Values estimated by a neural network for known or invented materials (not first-principles results).

Crystal  Space group  Case  Theory  Defect formation energy E_form of a closely spaced antisite pair [eV]
Pt5In3  Pbam  In and Pt on each other's sites, charge: 0  ML-r2SCAN meta-GGA  1.22